Crystal	Symmetry	Case	Method	Remark	Result
TiN on GaN(000-1)	-	-	ML-r2SCAN	-	specific interfacial energy 1.1 J/m2
LaYFeSn2	#62	(010) facet	ML-r2SCAN	-	workfunction 3.8 eV
NdAg2Zn2(AsO4)3	I41/acd	neutral Zn vacancy, Zn-rich	ML-r2SCAN	-	E_f 5.2 eV
a-Al0.83Mg0.17O1.415	-	-	ML-r2SCAN with HSE06's shift	a learned potential made the glass; this method failed a lab check	estimated Tauc bandgap Eg 5.3 eV
4H-SiC with a B2Ba2O5 overlayer	-	-	ML-r2SCAN with hybrid band edges	a learned potential made the glass; this method failed a lab check	conduction-band offset ΔEc (B2Ba2O5 relative to 4H-SiC) 0.6 eV
InZr2N2	#129	-	ML-r2SCAN	-	bulk resistivity at room temperature 39 uOhm cm
ordered ZnSe0.8S0.2	#160	Ni_Zn	ML-HSE06	further charges may be stable	(+1/0) defect level above the top of the valence band 0.0 eV
a-Sb24Si24Te52	-	-	ML-r2SCAN+D3	a learned potential made the glass	estimated electronic band gap ignoring tail states 1.2 eV
CuV2O6	#2	(101) facet, from the bulk band edges	ML-r2SCAN	-	valence band maximum below the vacuum level 7.5 eV
ScTa3Nb3ReSb3	R3m	-	ML-r2SCAN	-	bulk elastic modulus 169 GPa
Ca7SnN6	#72	-	ML-r2SCAN	-	effective mass (holes) 2.6 m0
Rb6CaF8	R-3	-	ML-r2SCAN+rVV10	-	conduction-band effective mass 0.6 m0
Ba2CaGa2As4	#12	at 300 K	ML-r2SCAN+rVV10	-	κ_lat without phonon-isotope scattering 2.1 W/(m K)
Y3Ni2Zn	#227	-	ML-r2SCAN	-	bulk resistivity at room temperature 101 uOhm cm
a-Al0.76Y0.24O1.5	-	-	ML-r2SCAN+rVV10	a learned potential made the glass	per-atom formation energy -3.4 eV/atom
AcOBr	#129	at 300 K	ML-r2SCAN	-	κ_lat without phonon-isotope scattering 5 W/(m K)